Estimated by a model fitted to DFT

Crystal & Symmetry & Case & Functional & Remark & Result \\
\hline
α-quartz SiO2 & - & first-neighbour pair formed by Cd at a site normally held by Si and an empty Si lattice site & ML-predicted HSE06 & - & binding energy of the -1 complex 2.73 eV \\
monoclinic ZrO2 & - & Te substituting for O beside Re in place of one Zr atom & ML-estimated HSE06 & shallow levels aren't counted & transition level above valence band (+2/+1) 2.76 eV \\
InGaZnO4 & P2/m & Ge_Ga-Mg_Zn complex, an ordered alloy & ML-estimated HSE06 & - & binding energy with the Fermi level at the valence band's top 0 eV \\
zinc-blende InP & - & Ni on interstitial sites, q = 0 & ML-estimated r2SCAN & - & hopping barrier for long-range diffusion 0.74 eV \\
3C-SiC & - & Au_C-S_C complex & ML-HSE06 & - & complex binding energy, Au_C(0) + S_C(+2) → Au_C–S_C(+2) 0.27 eV \\
alpha-Al2O3 & R-3c & Si_Al-N_i complex & surrogate HSE06 & shallow levels aren't counted & energy of the +2/+1 transition above the valence band top 2.33 eV \\
molybdenite (MoS2) & P63/mmc & Mg at a site normally held by Mo as a nearest neighbour of La substituting for Mo & ML-predicted HSE06 & - & binding energy (attraction positive) for La_Mo(-1) + Mg_Mo(0) → La_Mo–Mg_Mo(-1) 1.21 eV \\
hafnon, HfSiO4 & - & B on Hf's site next to Sr on Hf's site & ML-estimated HSE06 & - & binding energy at E_F = the valence band's top 0.92 eV \\
rhombohedral LaAlO3 & R-3c & Mo_La-V_O complex & estimated HSE06 & - & binding energy for Mo_La(+2) + v_O(+2) → Mo_La–v_O(+4) -0.09 eV \\
zinc-blende ZnS & - & Ca_Zn-Sb_Zn pair & surrogate HSE06 & - & complex binding energy for total charge +1 0.13 eV \\
HfZrO4 & Pc & La substituting for Hf adjacent to one Co atom in an interstitial position, an ordered alloy & estimated HSE06 & - & fixed-charge binding energy for La_Hf(-1) + Co_i(+1) → La_Hf–Co_i(0) 0.39 eV \\
β-Si3N4 & P63/m & 1NN complex of the Mg-on-Si substitution with Ga substituting for Si & surrogate HSE06 & - & binding energy with pair and constituents neutral 0.53 eV \\
zircon (ZrSiO4) & - & Hf_Zr-Si_i complex & ML-HSE06 & - & binding energy in the neutral charge state 0.69 eV \\
rock-salt MgO & - & I interstitial in charge state +3 & ML-r2SCAN & - & activation energy for migration 2.43 eV \\
wurtzite AlN & P63mc & La_Al-S_N complex & estimated HSE06 & - & association energy for La_Al(0) + S_N(0) → La_Al–S_N(0) 0.23 eV \\
zinc-blende CdTe & - & Cr_int [+1] & surrogate HSE06 & - & rate-limiting migration barrier 0.48 eV \\
beta-Ga2O3 & C2/m & 1NN complex of interstitial K with the Li-on-Ga substitution & surrogate HSE06 & - & binding energy (positive if they attract) (Li_Ga(0) + K_i(+1) → Li_Ga–K_i(+1)) 0.9 eV \\
diamond-cubic Ge & Fd-3m & nearest-neighbour pair of a single C atom replacing Ge and the O_Ge substitutional defect & surrogate HSE06 & - & association energy for C_Ge(0) + O_Ge(+1) → C_Ge–O_Ge(+1) 0.79 eV \\
bixbyite In2O3 & - & nearest-neighbor pair of Mo on the In site and a B atom occupying an In site & ML-predicted HSE06 & shallow levels aren't counted & thermodynamic +2/+1 level above the valence band 2.44 eV \\
Y3Al5O12 & Ia-3d & C migration by the vacancy mechanism, garnet, on O's site, paired with a vacancy of O, charge 0 & ML-estimated HSE06 & - & activation energy for migration 1.81 eV \\
bulk hexagonal BN & - & nearest-neighbour configuration of a single Fe atom replacing B and one Y atom in place of a host B atom & ML-estimated HSE06 & - & fixed-charge binding energy for Fe_B(0) + Y_B(+1) → Fe_B–Y_B(+1) 1.01 eV \\
diamond cubic Si & Fd-3m & extra, interstitial O atom beside Pd on the Si site & ML-HSE06 & - & binding energy (positive if they attract) (Pd_Si(0) + O_i(0) → Pd_Si–O_i(0)) 0.57 eV \\
monoclinic HfO2 & - & Li on Hf's site next to Mo on Hf's site & ML-predicted HSE06 & - & neutral binding energy 4.02 eV \\
Cu & - & F substituting Cu and migrating via a Cu vacancy, fcc & estimated r2SCAN & - & rate-limiting migration barrier 0.78 eV \\